Estimated by a model fitted to DFT

N2OSi2 (space group Cmc21), interstitial vanadium atom adjacent to a substitutional P impurity at the Si site by ML-estimated HSE06 -> binding energy E_b ((P_Si–vanadium_i)⁺³ from P_Si⁺¹ + vanadium_i⁺², positive if bound) -1.17 eV
rhombohedral AlLaO3, (Va_Al + C_La) complex by estimated HSE06 -> binding energy E_b ((C_La–Va_Al)⁺¹ from C_La⁺¹ + Va_Al⁰, positive if bound) 1.29 eV
h-BN (space group P63/mmc), Zr on B's site next to interstitial Cl by estimated HSE06 -> binding energy E_b (Fermi level at the conduction band minimum, positive if bound) 1.03 eV
ordered Hf0.5Zr0.5O2 (space group Pc), (Na_i + Sr_Hf) complex, ordered arrangement of the alloy atoms by estimated HSE06 -> binding energy E_b ((Sr_Hf–Na_i)⁻³ from Sr_Hf⁻² + Na_i⁻¹, positive if bound) 0.26 eV
4H-CSi, (Pd_C + Bi_C) complex by ML-HSE06 -> binding energy E_b ((Bi_C–Pd_C)⁻² from Bi_C⁻¹ + Pd_C⁻¹, positive if bound) 0.66 eV
tetragonal rutile O2Sn, (Ta_Sn + Nb_Sn) complex by ML-HSE06 -> binding energy E_b ((Nb_Sn–Ta_Sn)⁺² from Nb_Sn⁺¹ + Ta_Sn⁺¹, positive if bound) -0.22 eV
A-type La2O3, interstitial vanadium atom adjacent to a substitutional C impurity at the La site by ML-HSE06 -> binding energy E_b (Fermi level at the conduction band minimum, positive if bound) 1.93 eV
HfO2 (space group Pca21), (Cr_i + La_Hf) complex by ML-predicted HSE06 -> binding energy E_b ((La_Hf–Cr_i)⁻⁴ from La_Hf⁻¹ + Cr_i⁻³, positive if bound) 0.13 eV